# Values estimated by a neural network for known or invented materials (not simulated directly)

ML-HSE06 run on BaS4SnZn in Fdd2, Ni_Sn defect (remark: further charges may be stable) finished: (−1/0) charge transition level above the VBM = 0.87 eV